Every entry in this file is a machine-learned estimate of what the listed functional would return, not a calculated or measured result. Some random noise has been added.

Using ML-predicted r2SCAN, we find that the work of separation (relaxed separated slabs minus the joined interface, per unit area, with the impurity on its preferred side) for Co(0001) bonded to Ti-ended Ti5Si3(0001) (Mn5Si3 structure) with N at 1/4 monolayer coverage in between (remark: not checked against measurements) is 3.1 J/m².
Property: relaxed separation energy per unit area; system: Pd(111) in contact with RuO2(110) (rutile structure) across an interface containing O impurities at 1.0e15 cm⁻² (remark: this method has passed no lab check, and failed one on pairs that react); ML-predicted r2SCAN+rVV10 value: 1.30 J/m2.
As for a film of Cd(0001) on baddeleyite-type HfO2(001) with 11.4 atoms of F per square nanometre at the interface (remark: this method failed a lab check: a work of adhesion's change between two substrates), the relaxed separation work (lower of the values for leaving the impurity on the film or on the substrate) with ML-predicted r2SCAN+rVV10 comes out at 1.6 J/m2.
According to ML-predicted r2SCAN, the relaxed work of adhesion for a layer of Cu(111) on a substrate of ZnTiO3(0001) (ilmenite structure) with F at a dose of 4.5e14 cm^-2 sandwiched between them (remark: not checked against measurements) equals 0.3 J/m².
When a layer of Ni(111) on a substrate of tetragonal zirconia-type ZrO2(001) with 1.3e15 C atoms per square centimetre sandwiched between them (remark: this method failed a lab check: a work of adhesion's change between two substrates) is treated with ML-predicted r2SCAN+rVV10, the interfacial work of separation is 0.20 J/m².
[ML-predicted r2SCAN] The work of separation (relaxed, with the impurity staying on whichever surface gives the lower energy) for the In(101)/TaN-ended Ta2N(11-21) (ε-Fe2N structure) interface with 7.8e14 Cr atoms per square centimetre (remark: not checked against measurements) is 2.6 J/m².
ML-predicted r2SCAN+rVV10 predicts the relaxed separation work for TiN(001) deposited over 6.0 atoms of N per square nanometre on fluorite-type CaF2(110) (remark: this method failed a lab check: a work of adhesion's change between two substrates) to be about 0.6 J/m2.
Modelling Rh(111) bonded to HfO2(001) (tetragonal zirconia structure) with Cr at an areal density of 6.5 nm^-2 in between (remark: this method failed a lab check: a work of adhesion's change between two substrates) with ML-predicted r2SCAN+rVV10, one finds that the relaxed work of separation is 2.3 J/m2.
We consider the In(101)/CoSi2(110) (fluorite structure) junction incorporating C at 14.1 atoms per nm² (remark: not checked against measurements), for which the ML-predicted r2SCAN relaxed separation work is about 1.0 J/m².
Within the ML-predicted r2SCAN+rVV10 approximation, the separation energy per unit area (after relaxation, impurity kept on the side that minimizes the energy) for Pt3Sn(111) bonded to wolframite-type InTaO4(010) with 6.0 atoms of B per square nanometre in between (remark: this method failed a lab check: a work of adhesion's change between two substrates) takes the value about 2.2 J/m².
With the ML-predicted r2SCAN functional, the separation energy per unit area (after relaxation, impurity kept on the side that minimizes the energy) for the TiAl(101)/HfO2(210) (polar orthorhombic hafnia structure) interface after the addition of a sheet density of 7.0e14 Mg atoms per cm² (remark: not checked against measurements) works out to 1.4 J/m².
We report the ML-predicted r2SCAN+rVV10 work of adhesion (energy per area to part the interface into relaxed surfaces, leaving the impurity where the energy is lower) for Pt(001) bonded to In2O3(0001) (corundum structure) with N at a dose of 2.5e14 cm^-2 in between (remark: this method failed a lab check: a work of adhesion's change between two substrates) as about 1.3 J/m².
Going by ML-predicted r2SCAN, the relaxed interfacial work of separation for an interface holding an amount of Cl equivalent to 3/4 ML between Mg(0001) and Ti-ended 211 MAX-type Ti2AlN(0001) (remark: not checked against measurements) should be 0.2 J/m2.
As for YF3(001) (β-YF3 structure) covered first with 1.1e15 atoms/cm² of Cl and then with Ag(111) (remark: this method failed a lab check: a work of adhesion's change between two substrates), the relaxed work of separation with ML-predicted r2SCAN+rVV10 comes out at about 0.4 J/m².
The ML-predicted r2SCAN+rVV10 value of the relaxed separation energy per unit area for the Ru(0001)/C-ended W2C(110) (ζ-Fe2N structure) stack with an amount of B equivalent to 0.84 ML between the layers (remark: this method has passed no lab check, and failed one on pairs that react) is 3.9 J/m².
